{"formula": "Y2MoO6", "sg": "P212121", "case": "(011) surface plane, from the bulk band edges", "xc": "ML-HSE06", "IP [eV]": 7.91}
{"formula": "Ba2CuF6", "sg": "Cmce", "case": "(110) surface plane, from the bulk band edges", "xc": "ML-r2SCAN", "IP [eV]": 5.46}
{"formula": "TiS3", "sg": "P21/m", "case": "(20-1) surface plane, from the bulk band edges", "xc": "ML-HSE06", "IP [eV]": 5.66}
{"formula": "CuGaSnSeS2", "sg": "Cmcm", "case": "(100) surface plane, from the bulk band edges", "xc": "ML-r2SCAN", "IP [eV]": 5.02}